Surrogate-model predictions

| Formula | Theory | Remark | Work of separation [J/m²] |
|---|---|---|---|
| I4/mmm Gd2BiO2(101) on P6/mmm AlB2(0001) | surrogate r²SCAN+rVV10 | - | 1.78 |
| Pt(110) on top of NiSi2(111) | surrogate r²SCAN+rVV10 | - | 4.48 |
| LaH2(110) on top of YScO3(110) | surrogate r²SCAN+rVV10 | this method failed a lab check: work of separation | 1.42 |
| Ta2Ni(110) on top of TiAl(101) | surrogate r²SCAN+rVV10 | - | 4.8 |
| Fm-3m RbI(110) on Pnma Ca3SiO(001) | surrogate r²SCAN+rVV10 | - | 0.33 |
| HfS3(001) on top of rhombohedral InSe(0001) | surrogate r²SCAN+rVV10 | - | 0.28 |
| Ti2InN(0001) on top of Pt(111) | surrogate r²SCAN+rVV10 | - | 6.2 |
| P21/m TaS3(10-2) on P63mc GaN(10-10) | surrogate r²SCAN+rVV10 | this method failed a lab check: work of separation | 0.71 |
| Ta(100) on top of Rh(111) | surrogate r²SCAN+rVV10 | - | 5.67 |
| Pd2B(101) on top of MgGeP2(100) | surrogate r²SCAN+rVV10 | this method failed a lab check: work of separation | 1.97 |
| WC(10-10) on top of K2S(110) | surrogate r²SCAN+rVV10 | this method failed a lab check: work of separation | 0.64 |
| Pt3Ge2(100) on top of Pt2Si3(0001) | surrogate r²SCAN+rVV10 | - | 3.08 |
| Si2CN4(100) on top of Rb2O(111) | surrogate r²SCAN+rVV10 | - | 0.53 |
| PdCoO2(01-12) on top of CuAu(001) | surrogate r²SCAN+rVV10 | - | 2.37 |
| P63/mmc VP(10-10) on R-3m SrSn2As2(0001) | surrogate r²SCAN+rVV10 | - | 0.67 |
| I4/mcm Mo5Si3(100) on P2/c MgWO4(010) | surrogate r²SCAN+rVV10 | this method failed a lab check: work of separation | 1.11 |
| KErS2(10-14) on top of SrBi2O4(100) | surrogate r²SCAN+rVV10 | - | 0.36 |
| Cu(110) on top of GdVO4(110) | surrogate r²SCAN+rVV10 | this method failed a lab check: work of separation | 0.99 |
| CoPt(100) on top of TiO2(112) (I41/amd) | surrogate r²SCAN+rVV10 | this method failed a lab check: work of separation | 1.18 |
| hexagonal Co(0001) on top of Zr(10-11) | surrogate r²SCAN+rVV10 | - | 4.33 |
| WSi2(001) on top of YNi2(111) | surrogate r²SCAN+rVV10 | - | 3.57 |
| YSe(100) on top of LaOF(101) | surrogate r²SCAN+rVV10 | this method failed a lab check: work of separation | 0.9 |
| Cmcm Nb2B3(010) on Pm-3m RbHgF3(110) | surrogate r²SCAN+rVV10 | this method failed a lab check: work of separation | 3.13 |
| ZrB2(10-11) on top of GaAs(110) | surrogate r²SCAN+rVV10 | this method failed a lab check: work of separation | 1.69 |
| NbO(110) on top of ZrGe2(021) | surrogate r²SCAN+rVV10 | - | 2.42 |
| CrB4(101) on top of HoRh(100) | surrogate r²SCAN+rVV10 | - | 4.08 |
| VNi3(001) on top of Nb3B2(111) | surrogate r²SCAN+rVV10 | - | 5.22 |
| GdScO3(001) on top of AgI(110) | surrogate r²SCAN+rVV10 | - | 0.53 |
| P42/mnm MoO2(001) on Fd-3m YIr2(100) | surrogate r²SCAN+rVV10 | - | 2.33 |
| WP2(021) on top of Hf(0001) | surrogate r²SCAN+rVV10 | - | 4.32 |
| Fm-3m NaF(100) on C2/m In2Si2O7(010) | surrogate r²SCAN+rVV10 | - | 0.92 |
| I4/mmm MoSi2(001) on Pa-3 MgTe2(100) | surrogate r²SCAN+rVV10 | this method failed a lab check: work of separation | 0.83 |